amorphous SiO₂/HfO₂ stack with an oxide layer whose cations are 75% thallium and 25% aluminum
functional: ML-DFT-r2SCAN
remark: a learned potential made the glass; this method failed a lab check; the HfO2 is largely crystalline
threshold voltage shift: -1.035 V

KTaTeO6 in I-42d
functional: ML-DFT-r2SCAN
hole effective mass m_h*: 4.0 mₑ

Li on AlSb (110)
functional: ML-DFT-r2SCAN
interface energy per unit area: -2.26 J/m²

hexagonal Zr (101̄0)/rhombohedral SnSb₂Te₄ (0001) contact
functional: ML-r2SCAN+rVV10 with HSE06 band edges
remark: this method failed a lab check
n-type Schottky barrier: 0.02 eV

YPd₂ in P6/mmm
functional: ML-DFT-r2SCAN
incompressibility: 110 GPa

amorphous Si41Ta31Al28 oxide
functional: ML-DFT-r2SCAN
remark: a learned potential made the glass
energy of formation: -2.96 eV/atom

WMo2C3 in P4/mmm, Mo and C on each other's sites, charge: 0
functional: ML-DFT-r2SCAN
swap energy ΔE_swap for two nearby atoms: 8.03 eV

Ni₂Ga₃ on diamond (110)
functional: ML-r2SCAN with HSE06 band edges
remark: this method failed a lab check
n-type Schottky barrier: 4.26 eV